Neither calculated nor measured, every value below is a machine-learned model's estimate of what the named method would find. Some random noise has been added.

The predicted minimum segregation energy (interface minus semiconductor interior, at the most favourable site) for the bismuth-on-Si substitution placed at the Zr₀.₉Y₀.₁O₁.₉₅-on-Si(001) interface (remark: an idealized interface; a learned potential made the glass), using ML-estimated r2SCAN meta-GGA, is -0.8 eV.
The minimum segregation energy (interface minus semiconductor interior, at the most favourable site) that ML-estimated r2SCAN meta-GGA assigns to a substitutional phosphorus atom at the plane of contact between WGe₂ and Si(001) (remark: an idealized interface) is about -0.5 eV.
For a system consisting of the Sn_Si substitutional defect at the buried interface of V₃Ge (relaxed from COD 1538974)-covered Si(110) (remark: an idealized interface), the ML-estimated r2SCAN meta-GGA segregation energy is 0.0 eV.
For one nickel atom in an interstitial position at the WGe₂/Ge(111) interface (remark: an idealized interface), ML-estimated r2SCAN meta-GGA gives the dopant segregation energy (best interface site relative to the semiconductor interior, negative if the interface is preferred) as -1.4 eV.
Applied to selenium on the Si sublattice at the SiGe(110) face beneath a layer of Ti₅Ge₃ (Mn5Si3 type) (remark: an idealized interface), ML-estimated r2SCAN meta-GGA gives the energy of segregation (dopant at the optimal interface site minus dopant in the semiconductor) as -2.80 eV.
Evaluating the energy of segregation (dopant at the optimal interface site minus dopant in the semiconductor) for an interstitial palladium atom located at the Ge(001)/Ho₀.₇Si₀.₃O₁.₄₁N₀.₁₆ boundary (remark: an idealized interface; a learned potential made the glass) with ML-estimated r2SCAN meta-GGA gives about -0.3 eV.
With exchange and correlation described by ML-estimated r2SCAN meta-GGA, the dopant segregation energy for a single cobalt interstitial at the interface of Ge(110) with an overlayer of IrGe (MnP type) (remark: an idealized interface) is -2.41 eV.
Note that the ML-estimated r2SCAN meta-GGA dopant segregation energy (best interface site relative to the semiconductor interior, negative if the interface is preferred) for an interface between Mo₃Si and SiGe(110) containing hafnium at an interstitial site (remark: an idealized interface) is -2.63 eV.
Density functional theory with ML-estimated r2SCAN meta-GGA puts the solute segregation energy (energy with the dopant at its preferred interface site less that with it in the semiconductor) for the PdSn₃/Si(110) interface with magnesium on the Si sublattice (remark: an idealized interface) at -3.1 eV.
Within ML-estimated r2SCAN meta-GGA, the segregation energy (minimum dopant energy over interface sites minus its energy within the semiconductor) for one oxygen atom in an interstitial position at the buried interface of MoNi₃ (relaxed from COD 1522820)-covered Si(110) (remark: an idealized interface) comes to -1.22 eV.
The segregation energy (minimum dopant energy over interface sites minus its energy within the semiconductor) that ML-estimated r2SCAN meta-GGA assigns to aluminum at a site normally held by Si located at the SiGe(110)/LaSn₃ boundary (remark: an idealized interface) is -1.0 eV.
With ML-estimated r2SCAN meta-GGA, the segregation energy for the Fe_i defect at the SiGe(110) face beneath a layer of CoSi₂ (remark: an idealized interface) is about -3.4 eV.
We consider the aluminum interstitial at the interface of SiGe(001) with an overlayer of Sc₃Si₅ (AlB2 type with ordered vacancies) (remark: an idealized interface), for which the ML-estimated r2SCAN meta-GGA segregation energy (dopant energy at the best interface site minus that inside the semiconductor) is about -1.9 eV.
For the segregation energy (energy change on moving the dopant from inside the semiconductor to its most stable interface site) of an interface between SiN₀.₅₂O₁.₂₂ and Si(001) containing an extra sulfur atom between lattice sites (remark: an idealized interface; a learned potential made the glass), ML-estimated r2SCAN meta-GGA yields -1.84 eV.
Note on the Pd₂Ge/Si(111) interface with hafnium at an interstitial site (remark: an idealized interface): interface segregation energy with ML-estimated r2SCAN meta-GGA is -2.3 eV.
Result for a single iron interstitial where PtGe meets Si(001) (remark: an idealized interface), ML-estimated r2SCAN meta-GGA level, dopant segregation energy: -1.89 eV.
